- Cd35 P1 [P-6m2]: ML-r2SCAN predicted band gap Eg 0.00 eV
- As2 Ge1 Sr1 [Cmce], Ge monovacancy (V_Ge): ML-r2SCAN with HSE06 band edges (remark: further charges may be stable) trap level Et − Ev (+1/0) 0.18 eV
- Ag6 Bi1 Br1 [P4/mmm]: ML-r2SCAN compression modulus 66 GPa
- Hf3N4 (hafnium(IV) nitride) [Fd-3m]: ML-r2SCAN ε_elec from r2SCAN 8.1